Machine-learning estimates, not calculations

Formula	Functional	Remark	Work of separation [J/m²]
P-3m1 PtTe2(0001)/Pnnm RuAs2(010)	estimated r2SCAN+rVV10	this method failed a lab check: work of separation	0.6
P4/nmm CaHI(001)/I4/mmm La2O2Te(102)	estimated r2SCAN+rVV10	-	0.3
F-43m CuI(100)/F-43m LuNiSb(110)	estimated r2SCAN+rVV10	-	1
Fm-3m ZrC(100)/I4/mmm MoSi2(101)	estimated r2SCAN+rVV10	-	2.6
Pm-3m NbO(110)/P4_2/mnm GeO2(100)	estimated r2SCAN+rVV10	this method failed a lab check: work of separation	1.9
Fm-3m LaBi(100)/P-3m1 Co2AlSi2(11-20)	estimated r2SCAN+rVV10	-	1.7
P4/mmm SrNb4O6(001)/Fm-3m TiC(100)	estimated r2SCAN+rVV10	-	2.6
Fm-3m TiN(100)/Pm-3m Ti3InN(110)	estimated r2SCAN+rVV10	-	3.6
P6_3/mmc AlTi4N3(0001)/R-3m Y2C(0001)	estimated r2SCAN+rVV10	-	2.9
P-3m1 PtSe2(0001) on P42/mnm MnF2(100)	estimated r2SCAN+rVV10	this method failed a lab check: work of separation	0.3
Pbam PbZrO3(100)/Pm-3m Ca3BiN(110)	estimated r2SCAN+rVV10	-	2.1
Pm-3m HfRu(100) on Im-3m V(100)	estimated r2SCAN+rVV10	-	5.4